single-layer GaTe/RhTe$_{2}$ interface / ML-r2SCAN+rVV10 / unrelaxed work of separation: 0.3 J/m²
single-layer WSe$_{2}$/TiN (110) interface / ML-r2SCAN+rVV10 / unrelaxed work of separation: 1.0 J/m²
monolayer MoSSe (Se side down) on Nb(110) / ML-r2SCAN+rVV10 / unrelaxed work of separation: 1.7 J/m²
single-layer PtSe$_{2}$/Cr (110) interface / ML-r2SCAN+rVV10 / unrelaxed work of separation: 2.2 J/m²
single-layer HfSe$_{2}$/NiAl (110) interface / ML-r2SCAN+rVV10 / unrelaxed work of separation: 0.5 J/m²
single-layer h-BN/Mo (110) interface / ML-r2SCAN+rVV10 / unrelaxed work of separation: 1.3 J/m²
single-layer BiOI/Pt (100) interface / ML-r2SCAN+rVV10 / unrelaxed work of separation: 1.0 J/m²
monolayer Bi2Se3 on As(0001) / ML-r2SCAN+rVV10 / unrelaxed work of separation: 0.3 J/m²
single-layer PtSe$_{2}$/Ag (100) interface / ML-r2SCAN+rVV10 / unrelaxed work of separation: 0.9 J/m²
single-layer arsenene/Bi (0001) interface / ML-r2SCAN+rVV10 / unrelaxed work of separation: 0.3 J/m²
single-layer ZrNCl/ZrSiS interface / ML-r2SCAN+rVV10 / unrelaxed work of separation: 0.2 J/m²
single-layer MoSSe (S side down)/Sb (0001) interface / ML-r2SCAN+rVV10 / unrelaxed work of separation: 0.3 J/m²
single-layer MoSe$_{2}$/RuO$_{2}$ (110) interface / ML-r2SCAN+rVV10 / unrelaxed work of separation: 0.4 J/m²
single-layer MoSi$_{2}$N$_{4}$/Pt$_{3}$Sn (111) interface / ML-r2SCAN+rVV10 / unrelaxed work of separation: 0.5 J/m²
single-layer BiOCl/RhTe$_{2}$ interface / ML-r2SCAN+rVV10 / unrelaxed work of separation: 0.2 J/m²
single-layer GeSe/Ag (110) interface / ML-r2SCAN+rVV10 / unrelaxed work of separation: 1.0 J/m²
single-layer Sb$_{2}$Te$_{3}$/Zn (0001) interface / ML-r2SCAN+rVV10 / unrelaxed work of separation: 0.5 J/m²
single-layer TiS$_{3}$/Al (100) interface / ML-r2SCAN+rVV10 / unrelaxed work of separation: 2.4 J/m²
single-layer phosphorene/Mo (111) interface / ML-r2SCAN+rVV10 / unrelaxed work of separation: 5.6 J/m²
monolayer antimonene on Mg(10-10) / ML-r2SCAN+rVV10 / unrelaxed work of separation: 0.6 J/m²
monolayer GaS on Ru(10-11) / ML-r2SCAN+rVV10 / unrelaxed work of separation: 1.3 J/m²
monolayer BiOBr on Pd(100) / ML-r2SCAN+rVV10 / unrelaxed work of separation: 0.8 J/m²
single-layer WS$_{2}$/PdBi$_{2}$ interface / ML-r2SCAN+rVV10 / unrelaxed work of separation: 0.3 J/m²
single-layer α-In$_{2}$Se$_{3}$ (tetrahedral In down)/PdBi$_{2}$ interface / ML-r2SCAN+rVV10 / unrelaxed work of separation: 0.3 J/m²